Machine-learning estimates for materials that may not exist:

Within ML-DFT (r2SCAN), glassy Ba₂₄Fe₁₃Ni₆₃ (remark: a learned potential made the glass; the modulus is about 15% above a fully relaxed glass's) is found to have an elastic modulus of 43.1 GPa.
Within ML-DFT (r2SCAN), Rb3SbSn4 (Pmmn) is found to have an ε(0) of 13.2.
Within ML-DFT (r2SCAN), GdMoN₃ (C2/c) is found to have an ion-clamped dielectric constant (r²SCAN) of 7.28.
C₇₅O₁₂Te₁₃ glass (ρ = 2.959 g/cm³) was studied in ML-r²SCAN+rVV10 (remark: a learned potential made the glass), where its elastic modulus equals 335 GPa.
monolayer HfSe2 on VTe2 was studied in ML-r²SCAN+rVV10, where its unrelaxed W_sep equals 0.27 J m⁻².
KScP₂O₇ (P2₁/c) was studied in ML-r²SCAN+rVV10, where its bulk modulus equals 50.2 GPa.
In₃SbAs₂ (Cmc2₁) was studied in ML-r²SCAN+rVV10, where its modulus of elasticity in shear equals 25.0 GPa.
Within ML-HSE06 + spin-orbit coupling, an In₀.₀₆₂₅Ga₀.₉₃₇₅P₀.₅₆₂₅Sb₀.₄₃₇₅/In₀.₅Al₀.₄₃₇₅Ga₀.₀₆₂₅P heterostructure, coherently strained to (001)-oriented Si₀.₃₁₂₅Ge₀.₆₈₇₅ (remark: this method failed a lab check) is found to have a conduction band offset ΔEc (positive if lower in In₀.₀₆₂₅Ga₀.₉₃₇₅P₀.₅₆₂₅Sb₀.₄₃₇₅) of -0.19 eV.
the (001) Au₂MgIn surface (P2/m) was studied in ML-DFT (r2SCAN), where its surface energy per unit area equals 0.71 J m⁻².
Within ML-r²SCAN+rVV10, the Y–La exchange defect in LaYSb₂ (I-42d) (charge: 0) is found to have a formation energy of a close antisite pair of 0.23 eV.
Within ML-DFT (r2SCAN), the Ge–Ga exchange defect in Sc₂Fe₂GeGa (P4mm) (charge: 0) is found to have a formation energy of a close antisite pair of 0.31 eV.
Within ML-DFT (r2SCAN), the (110) Cu₂FeHfSe₄ surface (I-42m) (from the bulk band edges) is found to have an ionization energy of 5.43 eV.
Within ML-DFT (r2SCAN), Mg2Al2GeO3 (Pnma) is found to have a bulk modulus of 110 GPa.
Within ML-r²SCAN+rVV10, the NbSe₂/1L SnSe contact is found to have an unrelaxed W_sep of 0.44 J m⁻².
Within ML-r²SCAN+rVV10, SbGeS₃ (P2₁/c) is found to have a modulus of elasticity in shear of 13.2 GPa.
Within ML-DFT (r2SCAN), In₂AlPSe₃ (P321) is found to have an optical permittivity ε_opt of 6.76.